Estimates, from a fitted model

Columns: ML-estimated Hill shear modulus [gigapascals]; ML-estimated thermal conductivity λ [W/(m K)]
MoSnCu2 intermetallic = 51 24.8
YSb3O9 = 80 6.3
YbPb5Si = 16.0 14.4
Li2Ga0.01Ge0.99Se3 = 12.9 2.20
orthorhombic GeBF (space group Cmcm) = 30.4 17.5
zirconium magnesium carbide (Zr3MgC) = 73 18.5
EuIr (space group Pm-3m) = 34.4 11.6
tantalum selenide (Ta5Se4) = 49.1 4.67
Fe0.99Ni0.01 intermetallic = 79 79
niobium molybdenum carbide (Nb4MoC4) = 161 24.5
FeP2O4 = 29.6 3.21
MoSeO4 = 22.4 2.53
LaAl8Fe4 = 75 12.0
cesium zinc bromide (CsZnBr3) = 6.0 0.445
lithium lead oxide (Li2PbO2) = 26.6 2.37
YTaGe2O8 = 78 3.89